Calculated results with some random noise added

We ran approximate HSE06 on a La_Al substitution paired with Mg replacing an Al atom in α-Al2O3 (R-3c) (remark: the host may rearrange around La_Al–Mg_Al(+1)) and found that its binding energy of the +1 complex is 1.09 eV.

When the Be-on-Al substitution as a nearest neighbour of Ca occupying one Al site in wurtzite AlN is calculated with approximate HSE06, the ε(0/-1) referenced to the valence band edge is 1.04 eV.

When a complex of S in place of one O atom and an extra, interstitial O atom in baddeleyite-type HfO2 is calculated with approximate HSE06 (remark: S_O–O_i(0) has rearranged away from the named sites), the binding energy for S_O(0) + O_i(0) → S_O–O_i(0) is 2.32 eV.

When the V_B defect and N at a site normally held by B side by side in h-BN (P63/mmc) is calculated with approximate HSE06 (remark: the host may rearrange around N_B–v_B(-3); N_B–v_B(-3) may not be converged; v_B(-3) may not be converged; v_B can rearrange into a lower defect), the pair binding energy at total charge -3 is 0.9 eV.